Calculated results with some random noise added

crystal  space group  system  theory  remark  result
cadmium telluride  -  As_{i} diffusion, charge state +1  approximate r2SCAN  -  migration barrier in all three dimensions 0.41 eV
corundum (alumina)  -  H_{i}-V_{O}  approximate HSE06  the atom fills the vacancy  pairing energy (positive means attraction) for (V_{O}–H_{i})[1+] from V_{O}[0] + H_{i}[1+] 3.58 eV
CaF2  Fm-3m  Na on Ca's site next to interstitial F  approximate HSE06  -  pairing energy (positive means attraction) for (Na_{Ca}–F_{i})[2-] from Na_{Ca}[1-] + F_{i}[1-] -0.25 eV
cubic diamond (carbon)  -  Ge_{C}-B_{C}  approximate HSE06  -  pairing energy (positive means attraction) for (B_{C}–Ge_{C})[1+] from B_{C}[1-] + Ge_{C}[0] + 2 h⁺ 0.78 eV
monoclinic hafnium oxide  P21/c  Li_{i}-Zr_{Hf}  approximate HSE06  -  pairing energy (positive means attraction) for EF at midgap 0 eV
HZO  Pc  H_{i}-La_{Zr}, alloy in an ordered configuration  approximate HSE06  -  (1+/0) donor level below the conduction band 5.45 eV
3C-SiC  F-43m  B on C's site next to a vacancy of C  approximate HSE06  -  (0/1-) acceptor level above the valence band 2.59 eV
bixbyite In2O3  Ia-3  Mo on In's site next to Zr on In's site  approximate HSE06  -  pairing energy (positive means attraction) for (Mo_{In}–Zr_{In})[2+] from Mo_{In}[1+] + Zr_{In}[1+] -0.26 eV
rutile titanium dioxide  -  F_{i} diffusion, charge state +1  approximate r2SCAN  At the highest saddle the closed shell isn't the lowest electronic state  migration barrier along [1 -1 0] 2.5 eV
magnesium oxide  -  V_{Mg}  approximate HSE06  -  (2+/1+) double donor level above the valence band -0.23 eV
cubic boron nitride  -  C_{N}-C_{B}  approximate HSE06  at or just beyond a band edge in HSE06  (0/2-) transition level above the valence band 5.08 eV
zinc blende ZnS  -  Br_{i} diffusion, charge state +1  approximate HSE06  -  migration barrier in all three dimensions 1.18 eV